Neural-network predictions for known or invented materials.

ML-r2SCAN+rVV10 with HSE06 band edges gives grossite CaAl<sub>4</sub>O<sub>7</sub>(100) with a tetragonal LaOBr(001) overlayer a valence offset (film less substrate) of -0.58 eV.
ML-r2SCAN+rVV10 with HSE06 band edges gives rhombohedral RbYS<sub>2</sub>(11-20) with a triclinic CaGe<sub>2</sub>O<sub>5</sub>(100) overlayer a valence offset (film less substrate) of -2.26 eV.
ML-r2SCAN+rVV10 with HSE06 band edges gives Fm-3m YN(100) on Cmc21 Sr2Nb2O7(010) a valence offset (film less substrate) of 3.39 eV.
ML-r2SCAN+rVV10 with HSE06 band edges gives cubic Ge(110) with an orthorhombic Sr<sub>3</sub>Sn<sub>2</sub>O<sub>7</sub>(100) overlayer a valence offset (film less substrate) of -3.57 eV.
ML-r2SCAN+rVV10 with HSE06 band edges predicts that α-Li<sub>2</sub>O(111) with a hexagonal InGaO<sub>3</sub>(0001) overlayer has a valence offset (film less substrate) of -2.66 eV.
ML-r2SCAN+rVV10 with HSE06 band edges gives P21/m Bi2In4S9(001) on P42/mnm SnO2(110) a valence offset (film less substrate) of 1.99 eV.
ML-r2SCAN+rVV10 with HSE06 band edges predicts that cubic Sc<sub>2</sub>O<sub>3</sub>(100) with a cubic BP(111)B overlayer has a valence offset (film less substrate) of 3.61 eV.
ML-r2SCAN+rVV10 with HSE06 band edges predicts that cubic Si(100) with a cubic SrF<sub>2</sub>(110) overlayer, lattice match 2 has a valence offset (film less substrate) of -5.83 eV.
ML-r2SCAN+rVV10 with HSE06 band edges predicts that cubic CdS(100) with a NaCl-type NdN(100) overlayer (remark: 4f levels left out) has a valence offset (film less substrate) of 1.31 eV.
ML-r2SCAN+rVV10 with HSE06 band edges predicts that chalcopyrite CaGeN<sub>2</sub>(110) with a B1 LiF(100) overlayer has a valence offset (film less substrate) of -4.74 eV.
ML-r2SCAN+rVV10 with HSE06 band edges predicts that rhombohedral CaPtF<sub>6</sub>(11-20) with a cubic La<sub>2</sub>Hf<sub>2</sub>O<sub>7</sub>(110) overlayer has a valence offset (film less substrate) of 1.79 eV.
ML-r2SCAN+rVV10 with HSE06 band edges predicts that cubic PbTe(100) with an orthorhombic GeSe(001) overlayer has a valence offset (film less substrate) of 0.02 eV.
ML-r2SCAN+rVV10 with HSE06 band edges predicts that Fm-3m HfO2(111) on Pnma LaRhO3(001) has a valence offset (film less substrate) of -1.31 eV.
ML-r2SCAN+rVV10 with HSE06 band edges gives orthorhombic Sr<sub>3</sub>GeO(010) with an orthorhombic SrCO<sub>3</sub>(101) overlayer a valence offset (film less substrate) of -5.15 eV.
ML-r2SCAN+rVV10 with HSE06 band edges predicts that orthorhombic LaLuO<sub>3</sub>(111) with a cubic CdF<sub>2</sub>(110) overlayer has a valence offset (film less substrate) of -3.05 eV.
ML-r2SCAN+rVV10 with HSE06 band edges gives rhombohedral Bi<sub>2</sub>Te<sub>2</sub>Se(0001) with a cubic ZnS(111)A overlayer, lattice match 2 a valence offset (film less substrate) of -0.13 eV.
ML-r2SCAN+rVV10 with HSE06 band edges gives cubic ZnTe(110) with a trigonal CaZn<sub>2</sub>As<sub>2</sub>(0001) overlayer a valence offset (film less substrate) of 0.59 eV.
ML-r2SCAN+rVV10 with HSE06 band edges predicts that β-Li<sub>3</sub>Sb(110) with a monoclinic Bi<sub>2</sub>Se<sub>3</sub>O<sub>10</sub>(11-1) overlayer has a valence offset (film less substrate) of -3.97 eV.
ML-r2SCAN+rVV10 with HSE06 band edges gives orthorhombic Si<sub>2</sub>N<sub>2</sub>O(110) with a rhombohedral Al<sub>2</sub>O<sub>3</sub>(0001) overlayer, lattice match 2 a valence offset (film less substrate) of -1.23 eV.
ML-r2SCAN+rVV10 with HSE06 band edges gives trigonal SrZn<sub>2</sub>As<sub>2</sub>(0001) with a cubic BaF<sub>2</sub>(111) overlayer a valence offset (film less substrate) of -5.76 eV.
ML-r2SCAN+rVV10 with HSE06 band edges gives cubic BeSe(110) with a hexagonal InGaO<sub>3</sub>(0001) overlayer a valence offset (film less substrate) of -2.84 eV.
ML-r2SCAN+rVV10 with HSE06 band edges predicts that chalcopyrite CuAlTe<sub>2</sub>(110) with a tetragonal Tb<sub>2</sub>O<sub>2</sub>Te(101) overlayer (remark: 4f levels left out) has a valence offset (film less substrate) of -0.10 eV.
ML-r2SCAN+rVV10 with HSE06 band edges gives rhombohedral NaNO<sub>3</sub>(0001) with a tetragonal TeO<sub>2</sub>(110) overlayer a valence offset (film less substrate) of 1.38 eV.
ML-r2SCAN+rVV10 with HSE06 band edges gives F-43m GaSb(110) on F-43m CdSe(110), fit 2 a valence offset (film less substrate) of 1.47 eV.
ML-r2SCAN+rVV10 with HSE06 band edges predicts that rhombohedral Sb<sub>2</sub>Te<sub>3</sub>(0001) with a cubic ZrO<sub>2</sub>(111) overlayer has a valence offset (film less substrate) of -3.03 eV.
ML-r2SCAN+rVV10 with HSE06 band edges predicts that orthorhombic Ca<sub>2</sub>Ge(001) with a cubic BaF<sub>2</sub>(111) overlayer has a valence offset (film less substrate) of -7.02 eV.
ML-r2SCAN+rVV10 with HSE06 band edges gives tetragonal CaHCl(001) with a cubic ZnAl<sub>2</sub>O<sub>4</sub>(100) overlayer a valence offset (film less substrate) of -1.58 eV.
ML-r2SCAN+rVV10 with HSE06 band edges predicts that tetragonal Ca<sub>4</sub>As<sub>2</sub>O(001) with a hexagonal CuAlO<sub>2</sub>(10-10) overlayer has a valence offset (film less substrate) of -1.95 eV.
ML-r2SCAN+rVV10 with HSE06 band edges predicts that tetragonal CuBSe<sub>2</sub>(110) with a hexagonal CuAlO<sub>2</sub>(10-10) overlayer has a valence offset (film less substrate) of -1.00 eV.
ML-r2SCAN+rVV10 with HSE06 band edges predicts that orthorhombic BaSiN<sub>2</sub>(010) with a rhombohedral BiAlO<sub>3</sub>(11-20) overlayer has a valence offset (film less substrate) of -2.68 eV.
ML-r2SCAN+rVV10 with HSE06 band edges gives orthorhombic MgTi<sub>2</sub>O<sub>5</sub>(001) with a cubic AgCl(100) overlayer a valence offset (film less substrate) of 1.22 eV.
ML-r2SCAN+rVV10 with HSE06 band edges predicts that rhombohedral ZnPtF<sub>6</sub>(01-12) with a rhombohedral InGaZnO<sub>4</sub>(11-20) overlayer has a valence offset (film less substrate) of 1.54 eV.